Properties predicted by machine learning for known or invented materials.

[ML-HSE06 with spin–orbit coupling] interface of In₀.₄₃₇₅Ga₀.₅₆₂₅Sb with CdSe, coherently strained to (001)-oriented In₀.₇Al₀.₃As (remark: this method failed a lab check): hole barrier from the first layer into the second = 1.65 eV